A fitted model's guesses for possibly hypothetical materials (not first-principles results).

* cubic NaBr (100)/olivine-type Ca2GeO4 (101) interface: ML-r²SCAN+rVV10 with HSE06 band edges barrier height for holes going from NaBr to Ca2GeO4 0.23 eV
* AlVGe (space group Cmcm, orthorhombic), (111) surface: ML-r²SCAN WF 4.32 eV
* cubic GeTe (100)/tetragonal CuBSe2 (101) interface, coincidence cell 2: ML-r²SCAN+rVV10 with HSE06 band edges barrier height for holes going from GeTe to CuBSe2 0.67 eV
* ordered Cs2Se1.5S1.5 (space group P2_1/m, monoclinic), (210) surface: ML-r²SCAN+rVV10 surface energy σ 0.28 J/m^2
* LaAl0.25Y0.75O3/PbSnO3 on a (001) Ca0.5Pb0.5HfO3 substrate: an ML model of a dielectric-dependent hybrid + SOC (remark: this method failed a lab check) barrier height for electrons going from LaAl0.25Y0.75O3 to PbSnO3 -3.14 eV
* GaMn2Zr3 (space group P4/mmm, tetragonal): ML-r²SCAN predicted electronic band gap 0.00 eV
* CaTh4(AsO4)6 (space group C2): ML-r²SCAN+rVV10 modulus of rigidity (G) 44.5 GPa
* NpY4Br4 (space group C2/c, monoclinic): ML-r²SCAN+rVV10 (remark: without LO-TO splitting) highest phonon wavenumber at q = 0 (without LO–TO splitting) 195 cm⁻¹